Surrogate-model predictions

{"formula": "P-4m2 Si3Ge(110) [diamond structure (100)] on Fd-3m MgSc2S4(100)", "xc": "ML-predicted r²SCAN+rVV10", "ideal work of separation [J/m²]": 1.47}
{"formula": "Be (0001) [P6₃/mmc]/CaSb₂O₆ (112̄0) [P3̄1m]", "xc": "ML-predicted r²SCAN+rVV10", "remark": "this method failed a lab check: work of separation", "ideal work of separation [J/m²]": 3.52}